formula  space group  functional  result
hexagonal Mg5(VO4)3Cl  P6_3/m, #176  ML-r²SCAN  energy offset ΔE to the next same-spin valence band 0.00 eV
tetragonal Ta4Nb5In  P4/mmm, #123  ML-r²SCAN  modulus of elasticity in tension 137 GPa
tetragonal La2RuCu3Ge4  P-4m2, #115  ML-r²SCAN  ρ·λ 19 ×10⁻¹⁶ Ω m²
tetragonal Sr2F2IBr  P4mm, #99  ML-r2SCAN+rVV10  me*[001] 0.8 m_e